Surrogate-model predictions

When interstitial As (As$_{\mathrm{i}}$) diffusion in ZnO (zinc(II) oxide) (No. 186) (wurtzite, charge state -1) is calculated with ML-estimated HSE06 hybrid DFT, the migration barrier is 1.06 eV.
When interstitial Hf (Hf$_{\mathrm{i}}$) diffusion in CdTe (cadmium telluride) (No. 216) (zinc-blende, charge state +2) is calculated with ML-estimated HSE06 hybrid DFT, the migration barrier is 1.27 eV.
We ran ML-predicted HSE06 hybrid DFT on interstitial Hf (Hf$_{\mathrm{i}}$) diffusion in Cu$_{2}$O (copper(I) oxide) (No. 224) (cuprite, charge state +1) and found that its migration barrier is 1.07 eV.
When Au migration by the interstitial mechanism in BAs (F-43m) (zinc-blende, charge -1) is calculated with ML-predicted r2SCAN meta-GGA, the migration barrier is 1.27 eV.
When Se migration by the interstitial mechanism in BN (F-43m) (zinc-blende, charge 0) is calculated with ML-estimated HSE06 hybrid DFT, the migration barrier is 2.45 eV.
We ran ML-predicted r2SCAN meta-GGA on vacancy-assisted diffusion of substitutional K on Al sites in AlN (aluminum nitride) (No. 186) (wurtzite, charge state -5) and found that its migration barrier is 2.75 eV.
We ran ML-r2SCAN meta-GGA on interstitial Mo (Mo$_{\mathrm{i}}$) diffusion in GaSb (gallium antimonide) (No. 216) (zinc-blende, charge state +2) and found that its migration barrier is 1.08 eV.
When P migration by the interstitial mechanism in HfO2 (Pca21) (polar orthorhombic, charge +3) is calculated with ML-predicted HSE06 hybrid DFT, the migration barrier is 1.71 eV.
We ran ML-r2SCAN meta-GGA on Ga migration by the vacancy mechanism in ZrN (Fm-3m) (rock-salt, on N's site, paired with a vacancy of N) and found that its migration barrier is 3.66 eV.
We ran ML-r2SCAN meta-GGA on vacancy-assisted diffusion of substitutional Nb on N sites in TiN (titanium mononitride) (No. 225) (rock-salt) and found that its migration barrier is 3.75 eV.
We ran estimated HSE06 hybrid DFT on interstitial Sb (Sb$_{\mathrm{i}}$) diffusion in Al$_{2}$O$_{3}$ (aluminum oxide) (No. 167) (corundum, charge state +1) and found that its migration barrier is 2.03 eV.
When Nb migration by the vacancy mechanism in ZnTe (F-43m) (zinc-blende, on Zn's site, paired with a vacancy of Zn, charge +1) is calculated with estimated r2SCAN meta-GGA, the migration barrier is 1.6 eV.